{"formula": "KRb2Ta3O6(BO3)2", "sg": "Amm2", "xc": "ML-r²SCAN", "shear modulus [GPa]": 79}
{"formula": "Ba2Fe3CoGe4", "sg": "P3m1", "xc": "ML-LDA", "shear modulus [GPa]": 39}
{"formula": "ZrW2Pd", "sg": "P4/nmm", "xc": "ML-r²SCAN", "formation energy [eV per atom]": -0.2}
{"formula": "La3Al2Ge2", "sg": "C2/m", "xc": "ML-r²SCAN", "plasma frequency [eV]": 2.5}